## orthorhombic ZnMg$_{3}$O$_{4}$ (Pmmm, no. 47), nickel replacing zinc
ML-r²SCAN with HSE06 band edges results
remark: further charges may be stable
acceptor ionization energy (0/-): 4.61 eV

## tetragonal In$_{2}$SiTe (I-42d, no. 122), silicon on the tellurium site
ML-DFT-HSE06 results
remark: further charges may be stable
acceptor ionization energy (0/-): 0.08 eV

## TlLuTe2 (R-3m), Lu vacancy
ML-DFT-HSE06 results
remark: further charges may be stable
acceptor ionization energy (0/-): 0.00 eV

## sodalite-type Al$_{6}$Ca$_{4}$O$_{13}$, tellurium replacing oxygen
ML-DFT-HSE06 results
remark: further charges may be stable
acceptor ionization energy (0/-): 5.53 eV